Estimates for ideal, clean interfaces

{"compound": "Pd(111) on top of Ba₅Ta₄O₁₅(0001)", "method": "ML-estimated r²SCAN+rVV10", "remark": "this method failed a lab check: work of separation", "work of separation [J/m²]": 0.89}
{"compound": "Co₂FeAl(100) on top of VNi₃(001)", "method": "ML-estimated r²SCAN+rVV10", "work of separation [J/m²]": 5.15}